Crystal & Space group & System & Functional & Remark & Result \\
\hline
orthorhombic SrAs2Ga2O7 & Cmc21 & (110) surface plane & ML-r2SCAN & - & surface energy per unit area 0.7 J m-2 \\
amorphous AlTaO4 on GaAs & - & - & ML-r2SCAN with hybrid band edges & a learned potential made the glass; this method failed a lab check & conduction band discontinuity (AlTaO4 minus GaAs) 1.6 eV \\
amorphous GaSeS (atomic ratio Ga:Se:S = 31:41:28) & - & - & ML-r2SCAN with HSE06's shift & a learned potential made the glass; this method failed a lab check & predicted E_g (Tauc) 1.8 eV \\
Be16TeMo3O28 & P63mc & - & ML-r2SCAN & - & effective hole mass 6 m₀ \\
amorphous GaGeTeS (atomic ratio Ga:Ge:Te:S = 9:59:5:27) & - & - & an ML model of a learned potential & - & density 4.3 g/cm3 \\
SrPt2Se2S4 & Pm & - & ML-r2SCAN+rVV10 & without LO-TO splitting & highest optical phonon frequency at Γ 415 cm⁻¹ \\
Pca21 ZrO2(210) on Pmn21 Cu2MgSiS4(110) & - & - & ML-r2SCAN+rVV10 with HSE06 band edges & - & barrier height for holes going from ZrO2 to Cu2MgSiS4 -2.6 eV \\
Fd-3m SrPd2(100) on R-3m NaHoS2(10-14) & - & - & ML-r2SCAN+rVV10 & this method failed a lab check & work of separation W_sep 1.1 J m-2 \\